Output of a DFT surrogate for possibly hypothetical materials (not calculations).

crystal & space group & system & functional & formation enthalpy [eV] \\
\hline
Sr₃Ge₄P₆ & P2₁/m & V_Sr⁰ center, Sr-rich & ML-DFT (r2SCAN) & 4.40 \\
betaII-Li₂MnSiO₄ & - & V_O⁰ center, O-rich & ML-r2SCAN+U & 6.13 \\
Hf₃Nb₃Ir₂ & Pm3̄n & V_Ir⁰ center, Ir-rich & ML-DFT (r2SCAN) & 4.88 \\
SnSiO₄ & Cmcm & V_O⁰ center, O-rich & ML-DFT (r2SCAN) & 4.50 \\
NbCoP & Pnma & V_Nb⁰ center, Nb-rich & ML-DFT (r2SCAN) & 1.81 \\
LiYCd₂Te₄ & P3m1 & V_Te⁰ center, Te-rich & ML-r2SCAN+rVV10 & 2.46 \\
Ca2Al11ZnMo & P1 & neutral Mo vacancy, Mo-rich & ML-DFT (r2SCAN) & 2.04 \\
Mn₂Sc₂S₅ & P2₁ & V_S⁰ center, S-rich & ML-r2SCAN+rVV10 & 3.84 \\
Ba₃La₉Rh₄ & Pm & V_Ba⁰ center, Ba-rich & ML-DFT (r2SCAN) & 1.22 \\
Ba₂Pd₂As & Fdd2 & V_Ba⁰ center, Ba-rich & ML-DFT (r2SCAN) & 2.28 \\
Ca₄As₂Te & I4̄2d & V_Ca⁰ center, Ca-rich & ML-DFT (r2SCAN) & 3.92 \\
KSrCuSnSe₄ & I222 & V_Cu⁰ center, Cu-rich & ML-DFT (r2SCAN) & 0.41 \\
UFeGa₄ & P6̄2m & V_U⁰ center, U-rich & ML-DFT (r2SCAN) & 2.24 \\
Y3HfSe4 & Cmmm & neutral Se vacancy, Se-rich & ML-DFT (r2SCAN) & 3.77 \\
CaIrO₃ & C2/c & V_Ir⁰ center, Ir-rich & ML-DFT (r2SCAN) & 0.84 \\
MnNb₃ClO₈ & P2₁ & V_O⁰ center, O-rich & ML-r2SCAN+U & 5.35 \\
Al9V10Zn3 & Immm & neutral V vacancy, V-rich & ML-DFT (r2SCAN) & 1.46 \\
CsAg₂VS₄ & Ama2 & Vac_S⁰ center, S-rich & ML-r2SCAN+rVV10 & 2.12 \\
C₇H₉NO₄S & P1̄ & V_N⁰ center, N-rich & ML-DFT (r2SCAN) & 2.13 \\
Li₆Mg₆V₅SbO₂₄ & P1 & Vac_O⁰ center, O-rich & ML-DFT (r2SCAN) & 2.63 \\
S₂H₆BaN₈O₄ & P2₁/m & V_S⁰ center, S-rich & ML-r2SCAN+rVV10 & 2.90 \\
Sb₄Se₄ & P2₁/c & V_Se⁰ center, Se-rich & ML-r2SCAN+rVV10 & 1.35 \\
Hf3Sc2Bi3Rh & Pbam & neutral Sc vacancy, Sc-rich & ML-DFT (r2SCAN) & 1.64 \\
Sm₂ScTe & R3̄m & V_Sc⁰ center, Sc-rich & ML-r2SCAN+rVV10 & 1.12 \\
BaCuNiPd9 & Cmmm & neutral Ba vacancy, Ba-rich & ML-DFT (r2SCAN) & 4.67 \\
NaYTl₂SiSe₄S₃ & P1̄ & V_Se⁰ center, Se-rich & ML-r2SCAN+rVV10 & 1.23 \\
V3Al3C & Fd-3m & neutral Al vacancy, Al-rich & ML-DFT (r2SCAN) & 1.39 \\
Cs₁₃K₂As₅ & P3̄m1 & V_K⁰ center, K-rich & ML-r2SCAN+rVV10 & 0.80 \\
Sn₂Bi₆Pb₅O₂₀ & P4̄ & V_O⁰ center, O-rich & ML-DFT (r2SCAN) & 1.02 \\
Ag₂CdSiP₄ & Pmn2₁ & V_Ag⁰ center, Ag-rich & ML-DFT (r2SCAN) & 0.64 \\
CsMnN₂ & Fd3̄m & V_N⁰ center, N-rich & ML-DFT (r2SCAN) & 1.43 \\
TiNbAu & P4/nmm & V_Au⁰ center, Au-rich & ML-DFT-PBEsol & 1.99 \\